Rough figures, taken from calculations and perturbed at random

When a vacancy on the O site beside substitutional In on the Hf sublattice in monoclinic HfO2 is calculated with approximate HSE06, the binding energy for In_Hf(-1) + v_O(-2) → In_Hf–v_O(-3) is 1.12 eV.